Estimated by a model fitted to DFT

formula & case & functional & remark & result \\
\hline
bixbyite indium oxide & K_In-N_O complex & ML-predicted HSE06 & shallow levels aren't counted & charge-state transition level (3+/2+) referenced to the VBM 1.15 eV \\
α-quartz germanium dioxide & Zn_Ge-Fe_i complex & estimated HSE06 & shallow levels aren't counted & charge-state transition level (0/-) referenced to the VBM 3.48 eV \\
MgO (magnesium oxide) & Sc_Mg-Se_O complex & estimated HSE06 & shallow levels aren't counted & charge-state transition level (0/-) referenced to the VBM 6.28 eV \\
ceria (CeO2) & Ca_Ce-O_i complex & surrogate HSE06 & shallow levels aren't counted & charge-state transition level (0/2-) referenced to the VBM 1.5 eV \\